A machine-learned model estimated all of the following values to approximate the stated functional; they are not calculations or measurements. Some random noise has been added.

Result for the Pd-vacancy pair (Pd_Cu–V_Cu) in cuprite Cu2O, estimated DFT-HSE06 level, binding energy (positive if they attract) (between neutral defects): 1.82 eV.
When the Li–Cr complex (Li_Cd–Cr_Cd) in zinc-blende cadmium telluride is treated with estimated DFT-HSE06, the pairing energy (neutral pair from neutral constituents, energy cost of separating the pair) is 1.75 eV.
As for the H$_\text{O}$–Sr$_\text{Mg}$ pair in B1 magnesium monoxide, the association energy for neutral pair from neutral constituents (isolated defects minus complex) with estimated DFT-HSE06 comes out at 0.65 eV.
In the case of Co on Ga's site next to interstitial Ta in zinc-blende GaAs (F-43m), the complex binding energy for neutral defects (positive means attraction) from estimated DFT-HSE06 is 2.5 eV.
Estimated DFT-HSE06 | Fe on La's site next to Si on La's site in hexagonal La2O3 (P-3m1) | complex binding energy (neutral pair from neutral constituents, isolated defects minus complex) | 1.2 eV
For the pair binding energy (energy of the isolated neutral defects minus that of the neutral pair) for the 1NN complex of substitutional tellurium on the Se site with a single bromine atom replacing Se in monolayer WSe2, the estimated DFT-HSE06 value is 0.2 eV.
Note on the nickel–sulfur complex (Ni_i–S_i) in cubic Y2O3 (Ia-3): binding energy of the complex (neutral pair from neutral constituents, energy cost of separating the pair) with estimated DFT-HSE06 is 3.6 eV.
Note on a complex of a Li dopant on a Zn site and a Sb dopant on a Zn site (LiZn–SbZn) in zinc-blende SeZn (No. 216): binding energy E$_{b}$ for neutral pair from neutral constituents (> 0 is attractive) with estimated DFT-HSE06 is 2.6 eV.
The estimated DFT-HSE06 prediction for the complex binding energy (energy released on pairing) for neutral pair from neutral constituents of the Sr–Sc complex (Sr_Ga–Sc_Ga) in alpha-gallium mononitride is about 0.2 eV.
Entry for an iron interstitial adjacent to a fluorine substitutional on oxygen in cubic O3Y2 (Ia-3, #206): estimated DFT-HSE06 binding energy for neutral defects (energy cost of separating the pair) = 0.23 eV.
For a complex of a Cl-for-Te substitution and a Ti-for-Zn substitution (Cl_{Te}–Ti_{Zn}) in zinc telluride (ZnTe) (F-43m, cubic), we find the estimated DFT-HSE06 Eb (neutral pair from neutral constituents, energy released on pairing) to be 0.89 eV.
